These calculated values have been blurred a little, so none is exact.

Result for the (N(O) + V(O)) complex in α-SnO (P4/nmm, #129), approximate HSE06 level, binding energy Eb for neutral pair from neutral constituents (isolated defects minus complex): about 0.68 eV.
According to approximate r2SCAN, the upper bound to the energy barrier for 2D migration in the (0 0 1) plane for sulfur interstitial migration in wurtzite BeO (+2 charge state) equals about 0.91 eV.
Approximate HSE06 predicts the binding energy Eb for Mg(Al)⁻ + Zr(Al)⁻ -> (Mg(Al)–Zr(Al))²⁻ (isolated defects minus complex) for the (Mg(Al) + Zr(Al)) complex in α-Al2O3 (R-3c, #167) to be about -0.20 eV.
What does approximate r2SCAN give for the upper bound to the energy barrier for 2D migration in the (0 0 1) plane of calcium interstitial migration in θ-Al2O3 (+2 charge state)? 3.0 eV.
Applied to MoSeTe on PtSTe (remark: this method failed a lab check: barrier for holes), approximate r²SCAN+rVV10 with HSE06 band edges gives the VBM of PtSTe relative to MoSeTe as 0.46 eV.
Based on approximate r²SCAN+rVV10 with HSE06 band edges, the VBM of SrBi2Ta2O9 relative to BaMg2As2 for the SrBi2Ta2O9(100) (Cmc2_1)/BaMg2As2(0001) (P-3m1) interface is estimated at about -2.20 eV.
In this work, the migration energy (Em) for three-dimensional transport for arsenic interstitial migration in 3C-SiC (+1 charge state, unpaired electrons: 2) (remark: If the spin changes on the way, to 0 unpaired electrons, the barrier in r2SCAN could be as low as 3.18 eV; If the spin changes on the way, to 0 unpaired electrons, the barrier in HSE06 could be as low as 3.10 eV) at the approximate HSE06 level is 3.7 eV.
For Si on Sb's site next to Te on Sb's site in zinc-blende GaSb (F-43m), approximate HSE06 gives the binding energy Eb for neutral pair from neutral constituents (isolated defects minus complex) as 1.1 eV.
Within the approximate HSE06 approximation, the E_CBM - E(0/+) for the (V(Al) + V(N)) complex in AlN takes the value 3.83 eV.
Property: migration barrier within the (0 0 1) plane; system: Cl migration by the interstitial mechanism in SnO (P4/nmm, tetragonal, charge -1); approximate r2SCAN value: 0.08 eV.
The strongest segregation energy for silver containing dissolved manganese at 450 kelvin, according to approximate r2SCAN, is about 0.06 eV.
Method: approximate r²SCAN+rVV10 with HSE06 band edges; property: VBM of BiTeBr relative to GaS; structure: a bilayer with GaS on top of BiTeBr (remark: this method failed a lab check: barrier for holes); value: about 0.10 eV.
With the approximate r2SCAN functional, the ΔE_seg per defect for a Σ11(113) grain boundary in Co with H in hole 1 works out to -0.14 eV.
With exchange and correlation described by approximate HSE06 + spin-orbit coupling, the electron Schottky barrier shift ΔφBn for the As-for-Si substitution in layer 5 of a-Ni0.50(Si,Ge)0.50/Si0.5Ge0.5 interface sample 4 (site 2, NN: 3 Ge + 1 Si) is about -1.01 eV.
[approximate r2SCAN] The metastable E(-/0) - E_VBM for the (Si(Sb) + V(Sb)) complex in GaSb (remark: Si_Sb–v_Sb can rearrange into a lower defect) is 0.45 eV.
When interstitial chlorine at the interface of GaAs grown on (110)-oriented germanium (1.46 × 10¹⁴ atoms per square centimeter) is treated with approximate r2SCAN, the ΔE (interface interstitial minus main interface site) is 0.0 eV.
The table lists the approximate HSE06 binding energy Eb for neutral pair from neutral constituents (isolated defects minus complex) for the (Zn(Ga) + Zn(Ga)) complex in ZnGaInO4 (P2/m, #10, modeled as an ordered alloy) as about 0.62 eV.
